Within ML-hybrid DFT (HSE06), the (11-20) surface of Ho2TaNbO8 [R3c] (from the bulk band edges) (remark: 4f levels left out) is found to have an E_vac − E_VBM of 6.96 eV.